Estimates from a network trained on simulations for known or invented materials (not simulated directly):

| Formula | Space group | Functional | Remark | Result |
|---|---|---|---|---|
| BaAgAuGeSe4 | C2 | ML-r2SCAN+rVV10 | - | highest longitudinal-optic mode frequency at the Brillouin zone centre 295 cm^-1 |
| Pm-3m HoHg(110) on F-43m TiPtGe(110) | - | ML-r2SCAN+rVV10 with HSE06 band edges | this method failed a lab check; 4f levels left out | p-type Schottky barrier 0.61 eV |
| YIr2InSi | P4/nmm | ML-DFT-r2SCAN | - | maximum plasma energy ħω_p 4.50 eV |
| Ag3Co(NO2)6 | R-3 | ML-r2SCAN+U | - | in-plane (ab) hole effective mass 4.1 mₑ |
| Zr3Tc2Ga intermetallic | P-3m1 | ML-DFT-r2SCAN | - | real dielectric function ε_1(633 nm) 5.3 |
| RhSi2Sb6 | C2/m | ML-DFT-r2SCAN | - | cohesive energy 3.46 eV atom⁻¹ |
| BaSrAgZn3 intermetallic | Cmme | ML-DFT-r2SCAN | - | cohesive energy 2.04 eV atom⁻¹ |
| yttrium tungsten rhenium oxide (Y4W3Re2O21) | Pc | ML-DFT-r2SCAN | - | ρ 6.75 g/cc |